Hf15MnO32 in P1 was studied in ML-r²SCAN0, where its εs equals 16.8.
Within ML-r²SCAN+rVV10 with HSE06 band edges, a substitutional F impurity at the Se site in CdSeTe4Zn4 in Imm2 (remark: further charges may be stable) is found to have a transition level ε(-/0) measured from the VBM of 1.22 eV.
Br2CaF2Ga2 in C2/m was studied in ML-hybrid DFT (HSE06), where its predicted electronic band gap equals 3.36 eV.
Cu(001) on Hf-ended SrHfO3(101) (orthorhombic perovskite structure) was studied in ML-r²SCAN+rVV10 (remark: this method failed a lab check), where its separation work equals 1.38 J m⁻².
Within ML-r²SCAN with HSE06 band edges, IrO2 on O-terminated diamond (111) (remark: this method failed a lab check) is found to have an electron Schottky barrier of 3.71 eV.
CoO2V2 in P4/mbm was studied in ML-DFT (r2SCAN), where its unscreened plasma frequency equals 2.35 eV.
Within ML-DFT (r2SCAN), GaV2 in R3m is found to have an unscreened plasma frequency of 2.52 eV.
A Ge monovacancy in Au3GeKS4 in Pbca was studied in ML-hybrid DFT (HSE06) (remark: further charges may be stable), where its transition level ε(-/0) measured from the VBM equals 1.40 eV.
Within ML-r²SCAN+rVV10 with HSE06 band edges, Os(0001) on BaO(110) (rock salt structure) is found to have an electron Schottky barrier of 0.90 eV.
Within ML-r²SCAN with hybrid band edges, the a-Rh2O3/GaN heterojunction (remark: a learned potential made the glass; this method failed a lab check) is found to have a conduction band offset (Rh2O3 minus GaN) of 0.52 eV.
Within ML-hybrid DFT (HSE06), La2Mg2RuSn2 in F-43m is found to have a predicted electronic band gap of 0.00 eV.
BrClNi in P63mc was studied in ML-r²SCAN+U+rVV10, where its mh* equals 2.15 m_e.
Within ML-DFT (r2SCAN), the (100) surface of InPt5Zn12 in Cmmm is found to have a CO adsorption energy (r2SCAN) of -0.89 eV.
Within ML-r²SCAN+rVV10 with HSE06 band edges, R-3m Sr2NBr(0001) on Pnma SnSe(100) is found to have a VBO (Sr2NBr − SnSe) of -1.19 eV.
Within ML-r²SCAN+rVV10, N4Sn2TaY in P-3m1 is found to have a predicted electronic band gap of 0.00 eV.
rock-salt MgO (100) on top of half-Heusler YNiSb (110) was studied in ML-r²SCAN+rVV10 (remark: this method failed a lab check), where its ideal work of separation (W_sep) equals 0.76 J m⁻².
Within ML-HSE06 + spin-orbit coupling, the interface of HgMgS (56.25% Hg) with Al0.5625Ga0.4375P0.8125Sb0.1875, (001) orientation, at the in-plane lattice constant of GaAs (remark: this method failed a lab check) is found to have a CBO (Al0.5625Ga0.4375P0.8125Sb0.1875 − Hg0.5625Mg0.4375S) of 0.86 eV.
pyrochlore Gd2Ti2O7 (110) with a cubic ScB12 (110) overlayer was studied in ML-r²SCAN+rVV10 with HSE06 band edges (remark: this method failed a lab check; 4f levels left out), where its electron Schottky barrier equals 0.58 eV.
Within ML-hybrid DFT (HSE06), a substitutional Fe impurity at the Sm site in BaO5PtSm2 in P4/mbm (remark: further charges may be stable; 4f levels left out) is found to have a transition level ε(0/+) measured from the VBM of 0.16 eV.
Within ML-DD-r²SCANH with spin-orbit coupling, paraelectric hexagonal GaO3Y is found to have a predicted electronic band gap of 5.60 eV.
Within ML-DFT (r2SCAN), crystalline Pb3AlN4 on a-ZrO2, with 4.5 O/nm² at the interface (remark: a learned potential made the glass) is found to have an unrelaxed work of adhesion of 2.97 J m⁻².
Within ML-DFT (r2SCAN), CoTiZn2 in Pmmn is found to have an elastic shear modulus of 58 GPa.
Within ML-r²SCAN+U, MoO6SnSr2 in I4/mmm (remark: without LO-TO splitting) is found to have a top zone-centre optical mode of 795 cm^-1.
a film of Pd (111) on litharge-type SnO (001) was studied in ML-r²SCAN+rVV10 with HSE06 band edges, where its electron Schottky barrier equals -0.07 eV.
A substitutional Mg impurity at the Lu site in In2Lu4O9 in P-3c1 was studied in ML-r²SCAN with HSE06 band edges (remark: further charges may be stable), where its transition level ε(-/0) measured from the VBM equals 1.05 eV.
Interstitial Zn in GeS2 in I-42d was studied in an ML model of the study of a defect (r²SCAN, against HSE06's band edges, with one trapped carrier's self-interaction removed) (remark: further charges may be stable), where its ΔHf of the defect at EF = E_VBM + Eg/2 in its most favorable growth limit equals 1.74 eV.
Within ML-DFT (r2SCAN), Y8Bi3S4 in C2/m is found to have a room-temperature resistivity of 75 uOhm cm.
Al2C2Hf3Ta in P3m1 was studied in ML-r²SCAN+rVV10, where its predicted electronic band gap equals 0.00 eV.
The (112) surface of Fe2CoIr7Pt2 in C2/m was studied in ML-RPBE, where its adsorption energy of atomic hydrogen at the GGA-RPBE level equals -0.44 eV.
Within ML-G0W0 with spin-orbit coupling, AgBaSeTe2Y in Cmcm is found to have a predicted electronic band gap of 1.70 eV.
LuTi on a-Al2O3, with 7 O/nm² at the interface was studied in ML-DFT (r2SCAN) (remark: a learned potential made the glass), where its unrelaxed work of adhesion equals 2.98 J m⁻².
Within ML-r²SCAN+rVV10, the (11-22) surface of Mg3Zn11 in P-6m2 is found to have a work function of 4.17 eV.